Read every value below as a machine-learned estimate of what the stated method would give, not as a calculation or measurement. Some random noise has been added.

The pairing energy (neutral pair from neutral constituents, positive means attraction) that ML-estimated hybrid DFT (HSE06) assigns to Y on Ga's site next to interstitial Mn in InGaZnO4 (P2/m, an ordered alloy) is 0.28 eV.
With exchange and correlation described by ML-estimated hybrid DFT (HSE06), the binding energy (positive if they attract) (between neutral defects) for a Se-on-N substitution complexed with a Ti-on-Ga substitution in GaN (gallium(III) nitride) is 0.6 eV.
For a complex of a Cu interstitial defect and a H atom occupying an O lattice site in rutile titania, we find the ML-estimated hybrid DFT (HSE06) binding energy (> 0 is attractive) for neutral pair from neutral constituents to be 1.9 eV.
ML-estimated hybrid DFT (HSE06) | Ga on the Si site next to Zn on the Si site (Ga_{Si}–Zn_{Si}) in sinoite (Si₂N₂O) | binding energy of the complex (neutral defects, energy released on pairing) | about 0.0 eV
The binding energy (positive if they attract) (between neutral defects) that ML-estimated hybrid DFT (HSE06) assigns to the antimony–ruthenium complex (Sb<sub>W</sub>–Ru<sub>W</sub>) in 2H-Se<sub>2</sub>W is about 0.9 eV.
Question: For As on O's site next to interstitial F in HfZrO4 (Pc, an ordered alloy), what is the binding energy (positive if they attract) (between neutral defects) in ML-estimated hybrid DFT (HSE06)? Answer: 0.9 eV.
Within the ML-estimated hybrid DFT (HSE06) approximation, the binding energy (positive if they attract) (between neutral defects) for the complex formed by Ni at an interstitial site and an Y atom occupying a Zn lattice site in zinc-blende ZnS (F-43m, cubic) takes the value 0.7 eV.
Q: What is the ML-estimated hybrid DFT (HSE06) pair binding energy (neutral charge states, negative if unbound) for the nearest-neighbour configuration of an extra B atom on the monolayer and Si on the Te sublattice in 1L MoTe2? A: 1.0 eV.
Next is a V_Cu-Bi_Cu pair in cuprite (Cu2O), where ML-estimated hybrid DFT (HSE06) puts the E_b (neutral pair from neutral constituents, energy released on pairing) at 1.5 eV.
For a P–Ru defect pair (P_Si–Ru_i) in 4H-silicon carbide, the pairing energy (isolated defects minus complex) for neutral defects at the ML-estimated hybrid DFT (HSE06) level of theory is 1.1 eV.
ML-estimated hybrid DFT (HSE06) puts the binding energy (neutral pair relative to its separate neutral parts, positive if bound) for the Ru-on-W substitution and P at a site normally held by Se in adjacent positions in the 1L WSe2 lattice at about 0.9 eV.
ML-estimated hybrid DFT (HSE06) | a pair made of a missing Ce atom and substitutional Ni on the Ce site (VCe–NiCe) in ceria (CeO₂) | pair binding energy (neutral defects, positive means attraction) | about -0.5 eV
Question: For a S atom occupying an O lattice site neighboring interstitial Ti in wurtzite BeO (P63mc), what is the binding energy of the complex (energy released on pairing) for neutral defects in ML-estimated hybrid DFT (HSE06)? Answer: 0.1 eV.
The short answer is that the ML-estimated hybrid DFT (HSE06) binding energy (positive if they attract) (between neutral defects) for S on As's site next to interstitial S in zinc-blende AlAs (F-43m) is 1.0 eV.
Property: binding energy (isolated defects minus complex) for neutral pair from neutral constituents; system: interstitial Fe complexed with N incorporated on the As sublattice in cubic BAs; ML-estimated hybrid DFT (HSE06) value: 2.1 eV.
